TiIr3 (space group R-3m), neutral Ir vacancy, Ir-rich; ML-r²SCAN; formation energy: 2.52 eV
NaBiSb (space group No. 5), neutral missing Bi atom, bismuth-rich environment; ML-r2SCAN+rVV10; formation energy: 0.95 eV
largely disordered ScTc gate electrode on a-HfO2, with 2 interfacial O atoms per nm²; ML-r²SCAN (remark: a learned potential made the glass); unrelaxed work of separation: 4.41 J/m²
In0.125Ga0.875As/AlAs0.75P0.25 heterojunction, strained to In0.75Al0.25As (001); ML-HSE06+SOC (remark: this method failed a lab check); electron barrier from the first layer into the second: 0.44 eV
Zr9C (space group No. 63); ML-r²SCAN; plasma frequency: 2.38 eV
(Ag,Mg)Ox-inserted amorphous SiO2/HfO2 (inserted cations: 50% Ag, 50% Mg); ML-r²SCAN (remark: a learned potential made the glass; this method failed a lab check; the HfO2 is largely crystalline); threshold shift: -0.789 V
Li2CaTiO4 (space group No. 121), O diffusion via vacancies, ion charge: -2, path: the easiest; ML-r2SCAN on a learned potential's paths; migration barrier: 0.72 eV
glassy SiO2-Al2O3-Y2O3-TiO2 (molar ratio 45.6:20.1:14.1:20.1); ML-HSE06 (remark: a learned potential made the glass); predicted gap with tail states: 4.68 eV
amorphous As69Al23Sc8 oxide; ML-r²SCAN (remark: a learned potential made the glass); predicted gap with tail states: 3.54 eV
Bi2ZrGeS6 (space group No. 2); ML-r2SCAN+rVV10; formation energy: -0.77 eV per atom
TiN(110)/1L-WSe2 contact; ML-r2SCAN+rVV10; unrelaxed work of separation: 1.03 J/m²
bilayer GeAsSe; ML-r2SCAN+rVV10 (remark: this method failed a lab check); work of separation: 0.272 J/m²
Fm-3m Rh(100) on P21/c BaO2H2(001); ML-r2SCAN+rVV10 with HSE06 band edges (remark: this method failed a lab check); electron barrier: 3.01 eV
Ni15InSi8O32 (space group No. 8); ML-r2SCAN+U+rVV10; predicted band gap: 0.69 eV
Rh(111) on top of Bi2Se3(0001); ML-r2SCAN+rVV10 (remark: this method failed a lab check); work of separation: 1.57 J/m²
glassy HfO2-PbO-Al2O3 (molar ratio 44.4:44.4:11.1); ML-r²SCAN (remark: a learned potential made the glass); static dielectric constant: 18.6